Formula  Symmetry  System  Method  Remark  Result
ScAgAuAl  F-43m  -  ML-r²SCAN  -  bulk modulus 118 GPa
film of a-Y₀.₈Sm₀.₂O₁.₅ on Si  -  -  ML-r2SCAN with hybrid band edges  a learned potential made the glass; this method failed a lab check; 4f levels left out  electron barrier 1.59 eV
As6 Ca3 Hf2 Ti1  C2/m, #12  -  ML-r2SCAN, quasi-harmonic to first order  -  mean linear thermal expansion at 300 K by r2SCAN 12.3 10⁻⁶/K
(111̄)-oriented O14 P4 Sn3 Zn1 surface  P2₁/c, #14  from the bulk band edges  ML-r²SCAN  -  ionization potential 6.25 eV
Cu1 H1 K2 Mn2 S4  Cm, #8  -  ML-r²SCAN  -  bulk modulus 29.0 GPa
bilayer of SiAs₂Te₄  -  -  ML-r2SCAN+rVV10  this method failed a lab check  work of separation 0.341 J/m²
TaTe₄(100) contact on Ba₂ZnN₂(101)  -  -  ML-r2SCAN+rVV10 with HSE06 band edges  this method failed a lab check  electron barrier 0.81 eV
(010)-oriented Cu5 Ir1 Sc6 surface  Cm, #8  -  ML-r²SCAN  -  surface energy 1.44 J/m²
a-(SiO₂)₀.₉₁₃(Ta₂O₅)₀.₀₈₇  -  -  ML-r²SCAN  a learned potential made the glass  formation energy -2.93 eV/atom
ordered In₀.₅Ga₀.₅P  R3m, #160  C(P), in the growth limit that most favours this defect  ML-r2SCAN with HSE06 band edges  further charges may be stable  formation energy with Fermi level in mid gap 1.75 eV
ZrGe on ZnO(10-10)  -  -  ML-r2SCAN with HSE06 band edges  this method failed a lab check  electron barrier -0.23 eV
Au(111) deposited on MgCO₃(101̄4)  -  -  ML-r2SCAN+rVV10  this method failed a lab check  work of separation 0.44 J/m²